Properties predicted by machine learning for materials that may not exist

At the ML-r²SCAN with HSE06's shift level, a-As$_{12}$Ge$_{7}$Nb$_{67}$Ti$_{14}$ (remark: a learned potential made the glass; this method failed a lab check) shows a predicted optical band gap E$_{g}$ from the Tauc plot of 2.84 eV.
According to ML-r²SCAN, KBaP [P-62m] has an E$_{f}$ of -0.88 eV atom⁻¹.